crystal  method  remark  electron barrier height [eV]
NbRh contact to 3C-SiC(110)  ML-r2SCAN with HSE06 band edges  this method failed a lab check  0.63
YAu contact to Si(100)  ML-r2SCAN with HSE06 band edges  this method failed a lab check  0.11
Pt₃In contact to InGaP₂(110)  ML-r2SCAN with HSE06 band edges  this method failed a lab check  0.93
Be₅Au contact to c-BN(110)  ML-r2SCAN with HSE06 band edges  this method failed a lab check  2.74
PtPb4 on GaN(10-10)  ML-r2SCAN with HSE06 band edges  this method failed a lab check  1.28
HfGe₂ contact to diamond(111)  ML-r2SCAN with HSE06 band edges  this method failed a lab check  3.95
Sc5Pb3 on InGaAs2(001)  ML-r2SCAN with HSE06 band edges  this method failed a lab check  -0.32
Ti3Cu4 on 4H-SiC(000-1)  ML-r2SCAN with HSE06 band edges  this method failed a lab check  1.13